Machine-learning estimates, not calculations

surrogate HSE06 predicts that the K_Ga substitutional defect and Ge on the Ga sublattice on neighbouring sites in monoclinic Ga2O3 has a complex binding energy for total charge 0 of 0.67 eV. ML-estimated HSE06 predicts that a Li_i interstitial beside S on the Si site in Si-I has a defect-pair binding energy for S_Si(0) + Li_i(+1) → S_Si–Li_i(+1) of 0.69 eV. estimated HSE06 predicts that Lu replacing a Zn atom paired with interstitial N in zinc-blende ZnSe in F-43m has a complex binding energy, Lu_Zn(+1) + N_i(-1) → Lu_Zn–N_i(0) of 0.86 eV. surrogate HSE06 gives Mg on Ti's site next to Sr on Ti's site in anatase TiO2 in I41/amd a binding energy (positive if they attract) (Mg_Ti(-2) + Sr_Ti(0) → Mg_Ti–Sr_Ti(-2)) of 0.57 eV. ML-HSE06 predicts that the C_Al-O_i pair in wurtzite AlN has an association energy for C_Al(-1) + O_i(-2) → C_Al–O_i(-3) of 0.91 eV. estimated HSE06 gives the nearest-neighbour pair of B at a site normally held by C and W on the C sublattice in diamond an energy gain upon B_C(-1) + W_C(+1) → B_C–W_C(0) of 1.57 eV. ML-HSE06 gives a Nb atom occupying a Hf site paired with Nb substituting for Hf in monoclinic HfO2 in P21/c a pair binding energy for a Fermi level at the host's own trapped hole's level of -0.13 eV. surrogate DFT-HSE06 gives Ti on Si's site next to vanadium (V, which isn't a vacancy) on Si's site in 4H-SiC in P63mc a pair binding energy (energy released on pairing) for Ti_Si^{0} + vanadium_Si^{0} -> (Ti_Si-vanadium_Si)^{0} of 0.21 eV. ML-estimated HSE06 predicts that H replacing a Si atom next to substitutional In on the Ge sublattice in SiGe, ordered as zinc blende (the real alloy is random) has a reaction energy gain for H_Si(-2) + In_Ge(-1) → H_Si–In_Ge(-3) of 0.11 eV. surrogate HSE06 predicts that an empty N lattice site immediately neighbouring Sb at a site normally held by Ga in wurtzite GaN in P63mc has a complex binding energy for total charge +3 of -0.32 eV. estimated HSE06 predicts that the W-on-Al substitution with one Cl atom in place of a host O atom as its nearest neighbour in theta-Al2O3 in C2/m has an association energy for Cl_O(+1) + W_Al(+2) → Cl_O–W_Al(+3) of -0.97 eV. ML-predicted HSE06 gives a nearest-neighbor pair of oxygen at a selenium site and manganese replacing a tungsten atom in bulk 2H-WSe2 a neutral-state association energy of 0.12 eV.